Compound; Method; Remark; Formation energy relative to the pure elements [eV atom⁻¹]
a-Si–Zr–Al–Pb–O (12.5 at.% Si, 10.3 at.% Zr, 7.4 at.% Al, 6.6 at.% Pb and 63.2 at.% O); ML-r2SCAN+rVV10; a learned potential made the glass; -3.00
a-Si–W–Zr–O (9.9 at.% Si, 10.2 at.% W, 9.9 at.% Zr and 70.1 at.% O); ML-r2SCAN+rVV10; a learned potential made the glass; -2.84
GaIrTa metallic glass (atomic ratio Ga:Ir:Ta = 47:45:8); ML-r2SCAN; a learned potential made the glass; -0.30
amorphous Ni76Te24 oxide; ML-r2SCAN+rVV10; a learned potential made the glass; -1.44
amorphous Si73B17Y10 oxide; ML-r2SCAN+rVV10; a learned potential made the glass; -2.98
a-Ti–Nb–Zr–O (14.3 at.% Ti, 14 at.% Nb, 2.8 at.% Zr and 69 at.% O); ML-r2SCAN+rVV10; a learned potential made the glass; -3.11
amorphous Fe42B55Zr3; ML-r2SCAN; a learned potential made the glass; -0.04
GaC metallic glass (atomic ratio Ga:C = 84:16, density 2.153 g/cm³); ML-r2SCAN+rVV10; a learned potential made the glass; 0.23
a-Sr–Si–B–O (19.6 at.% Sr, 15.9 at.% Si, 5.3 at.% B and 59.3 at.% O); ML-r2SCAN+rVV10; a learned potential made the glass; -3.14
a-GeBN:H (19 at.% Ge, 36 at.% B, 24 at.% N and 21 at.% H, density 2.616 g/cm³); ML-r2SCAN+rVV10; a learned potential made the glass; -0.23
amorphous Sb5Te48Se47; ML-r2SCAN+rVV10; a learned potential made the glass; 0.08
amorphous Zn43Ag43Sn14 oxide; ML-r2SCAN+rVV10; a learned potential made the glass; -1.21
a-Zn–Al–Si–O (28.4 at.% Zn, 9.3 at.% Al, 6.7 at.% Si and 55.7 at.% O); ML-r2SCAN+rVV10; a learned potential made the glass; -2.22
a-SnInSe (atomic ratio Sn:In:Se = 12:5:83); ML-r2SCAN+rVV10; a learned potential made the glass; -0.11
a-Ta–Zr–Bi–Pb–O (12.8 at.% Ta, 11.8 at.% Zr, 6.6 at.% Bi, 1.6 at.% Pb and 67.2 at.% O); ML-r2SCAN+rVV10; a learned potential made the glass; -2.94
a-Sn–Na–Ga–O (19.6 at.% Sn, 11.8 at.% Na, 9.4 at.% Ga and 59.2 at.% O); ML-r2SCAN+rVV10; a learned potential made the glass; -1.87
a-ScSeO (atomic ratio Sc:Se:O = 22:69:9); ML-r2SCAN+rVV10; a learned potential made the glass; -0.93
a-Zr–Si–Hf–Sc–O (12.6 at.% Zr, 10.3 at.% Si, 6.2 at.% Hf, 5.1 at.% Sc and 65.8 at.% O); ML-r2SCAN+rVV10; a learned potential made the glass; -3.46
a-GeSbSe (atomic ratio Ge:Sb:Se = 10:5:85); ML-r2SCAN+rVV10; a learned potential made the glass; -0.02
amorphous Ti63Te37 oxide; ML-r2SCAN+rVV10; a learned potential made the glass; -2.46
a-Ge₆Se₃S; ML-r2SCAN+rVV10; a learned potential made the glass; -0.04
a-AlAsSe (atomic ratio Al:As:Se = 12:21:67); ML-r2SCAN+rVV10; a learned potential made the glass; -0.23
amorphous Co23Cu33H31Zr13; ML-r2SCAN; a learned potential made the glass; -0.09
YTaB metallic glass (atomic ratio Y:Ta:B = 53:19:28); ML-r2SCAN; a learned potential made the glass; 0.01
a-Sn–Ge–Zn–Ga–O (13.7 at.% Sn, 10.4 at.% Ge, 8.9 at.% Zn, 4.1 at.% Ga and 63 at.% O); ML-r2SCAN+rVV10; a learned potential made the glass; -1.73
amorphous W71Ti23Co6; ML-r2SCAN; a learned potential made the glass; 0.29
a-Si–Zn–Al–O (27.5 at.% Si, 6.1 at.% Zn, 2.1 at.% Al and 64.3 at.% O); ML-r2SCAN+rVV10; a learned potential made the glass; -2.79
amorphous La79Pb21 oxide; ML-r2SCAN+rVV10; a learned potential made the glass; -3.17
a-Zn–Sn–Ba–O (22.6 at.% Zn, 14.5 at.% Sn, 5.6 at.% Ba and 57.3 at.% O); ML-r2SCAN+rVV10; a learned potential made the glass; -1.82
FeWB metallic glass (atomic ratio Fe:W:B = 71:4:25); ML-r2SCAN; a learned potential made the glass; 0.04
a-Ga–Zn–O (28.3 at.% Ga, 14.6 at.% Zn and 57.1 at.% O); ML-r2SCAN+rVV10; a learned potential made the glass; -1.87
a-Sn–Si–Zn–Ga–O (21.9 at.% Sn, 5.7 at.% Si, 4.2 at.% Zn, 3.5 at.% Ga and 64.7 at.% O); ML-r2SCAN+rVV10; a learned potential made the glass; -1.93